Machine-learning estimates, not calculations

- W2B(101)/Gd2BiO2(103): surrogate r2SCAN+rVV10 W_sep 2.69 J/m²
- VIr3(111)/YB2(10-11): surrogate r2SCAN+rVV10 W_sep 4.06 J/m²
- Mg2GeO4(111)/SrCO3(001): surrogate r2SCAN+rVV10 W_sep 1.52 J/m²
- NbSe2(0001)/CsS(011): surrogate r2SCAN+rVV10 (remark: this method failed a lab check: work of separation) W_sep 0.36 J/m²
- P6422 TaSi2(0001) on P63/mmc Co(10-10): surrogate r2SCAN+rVV10 W_sep 5.33 J/m²
- Fm-3m TaC(100) on Pm-3m RbCaF3(100): surrogate r2SCAN+rVV10 (remark: this method failed a lab check: work of separation) W_sep 1.1 J/m²
- Pt2Te3(0001)/CoGe(110): surrogate r2SCAN+rVV10 W_sep 1.3 J/m²
- Ag(111)/WN(10-10): surrogate r2SCAN+rVV10 W_sep 1.19 J/m²
- tetragonal PbTiO3(100)/NdOBr(001): surrogate r2SCAN+rVV10 W_sep 0.5 J/m²
- Pm-3m Ni3Si(110) on Cmcm CrB(010): surrogate r2SCAN+rVV10 W_sep 5.07 J/m²
- CaCN2(11-20)/RbSmO2(0001): surrogate r2SCAN+rVV10 W_sep 0.2 J/m²
- ScAl3(111)/LaPd3(100): surrogate r2SCAN+rVV10 W_sep 3.72 J/m²
- PtIn2(111)/WSe2(0001): surrogate r2SCAN+rVV10 (remark: this method failed a lab check: work of separation) W_sep 0.46 J/m²
- NiSb(10-10)/PbCl2(001): surrogate r2SCAN+rVV10 (remark: this method failed a lab check: work of separation) W_sep 0.27 J/m²
- TmAu(110)/Ta(110): surrogate r2SCAN+rVV10 W_sep 3.27 J/m²
- Cu3Al(100)/V2C(010): surrogate r2SCAN+rVV10 W_sep 3.7 J/m²
- RuSi(110)/InSb(110): surrogate r2SCAN+rVV10 W_sep 1.89 J/m²
- BaPd(010)/VNi3(001): surrogate r2SCAN+rVV10 W_sep 1.85 J/m²
- P63/mmc TaS2(0001) on Fm-3m PbS(110): surrogate r2SCAN+rVV10 (remark: this method failed a lab check: work of separation) W_sep 0.54 J/m²
- Cmcm ZrGe2(010) on C2/m Pt3Si(10-1): surrogate r2SCAN+rVV10 W_sep 3.35 J/m²
- Cu3Au(111)/VRh3(100): surrogate r2SCAN+rVV10 W_sep 3.88 J/m²
- P63/mmc Re(0001) on C2/c Cu6Sn5(110): surrogate r2SCAN+rVV10 W_sep 3.03 J/m²
- Co2MnSi(211)/Nb5Si3(100): surrogate r2SCAN+rVV10 W_sep 3.98 J/m²
- P63/mmc Er(0001) on R-3m Sr3V2O8(01-12): surrogate r2SCAN+rVV10 (remark: this method failed a lab check: work of separation) W_sep 1.62 J/m²
- Mg(0001)/MnAl(001): surrogate r2SCAN+rVV10 W_sep 2.18 J/m²
- TaGe2(0001)/TaSi2(0001): surrogate r2SCAN+rVV10 W_sep 4.66 J/m²
- In(001)/Nb3Si(100): surrogate r2SCAN+rVV10 W_sep 2.39 J/m²
- P63/mmc GaS(0001) on P3121 GaAsO4(0001): surrogate r2SCAN+rVV10 W_sep 0.34 J/m²
- TbZn(100)/CaCd2P2(0001): surrogate r2SCAN+rVV10 (remark: this method failed a lab check: work of separation) W_sep 1.89 J/m²
- YbIn(110)/CaS(100): surrogate r2SCAN+rVV10 (remark: this method failed a lab check: work of separation) W_sep 0.73 J/m²
- Ag3PS4(010)/NdNbO4(22-1): surrogate r2SCAN+rVV10 W_sep 0.77 J/m²
- P-3m1 TiSe2(0001) on P-3m1 Li2CeP2(0001): surrogate r2SCAN+rVV10 (remark: this method failed a lab check: work of separation) W_sep 0.54 J/m²